Estimated by a model fitted to DFT

monoclinic hafnium oxide in P21/c, #14, nitrogen interstitial neighboring copper incorporated on the hafnium sublattice by estimated DFT-HSE06 → binding energy (positive if they attract) (Cu_Hf(-2) + N_i(+1) → Cu_Hf–N_i(-1)) 2.23 eV